Machine-learning estimates, not calculations

Within surrogate r2SCAN+rVV10, Ta2Se(001) on a TaP(001) substrate is found to have an ideal work of separation of 2.64 J/m^2.
Within surrogate r2SCAN+rVV10, Ni3Sn4(100) on an YRh2(100) substrate is found to have an ideal work of separation of 3.51 J/m^2.
Sr-terminated SrZrO3(101) with a Tl(0001) overlayer was studied in surrogate r2SCAN+rVV10 (remark: this method failed a lab check: a work of adhesion's change between two substrates), where its ideal work of separation equals 0.62 J/m^2.
Within surrogate r2SCAN+rVV10, SnO2(100) with a RuAl(110) overlayer (remark: this method failed a lab check: a work of adhesion's change between two substrates) is found to have an ideal work of separation of 2.87 J/m^2.
Nb3Au(110) on a TaP(103) substrate was studied in surrogate r2SCAN+rVV10, where its ideal work of separation equals 4.09 J/m^2.
TiAlN2(001) [rock salt (100)] on a MgIn2S4(100) substrate was studied in surrogate r2SCAN+rVV10 (remark: this method failed a lab check: work of separation), where its ideal work of separation equals 1.33 J/m^2.
Within surrogate r2SCAN+rVV10, Mo2B(101) on a Si3Ge(110) [diamond structure (100)] substrate (remark: this method failed a lab check: work of separation) is found to have an ideal work of separation of 3.42 J/m^2.
Within surrogate r2SCAN+rVV10, Sc2C(01-11) on a TaSe3(001) substrate is found to have an ideal work of separation of 2.05 J/m^2.
P213 RuSi(110) on Fm-3m Ar(110) was studied in surrogate r2SCAN+rVV10, where its ideal work of separation equals 0.18 J/m^2.
LaOF(100) on a Mg2GeO4(110) substrate was studied in surrogate r2SCAN+rVV10, where its ideal work of separation equals 1.63 J/m^2.
Within surrogate r2SCAN+rVV10, I4/mmm VNi3(112) on P-3m1 BaMg2Sb2(0001) (remark: this method failed a lab check: work of separation) is found to have an ideal work of separation of 2.04 J/m^2.
Within surrogate r2SCAN+rVV10, YPt2(111) on a tetragonal ZrO2(100) substrate (remark: this method failed a lab check: work of separation) is found to have an ideal work of separation of 2.1 J/m^2.